Estimates, from a fitted model

The room-temperature ML-estimated bulk modulus of AgPO2 is 74 GPa.

The room-temperature ML-estimated band gap of RbGeB3O3.5S3.5 (Pna21) is 3.89 electron-volts.